Values estimated by a neural network for possibly hypothetical materials (not calculations):

compound & space group & system & theory & result \\
\hline
Mg$_3$InGaO$_6$ & #160 & Ga–Mg antisite pair, charge: 0 & ML-r2SCAN & antisite pair formation energy (nearby sites) -0.21 eV \\
GaSb (001) contacted by LaH$_2$ & - & - & ML-r2SCAN & interfacial energy γ -0.62 J/m² \\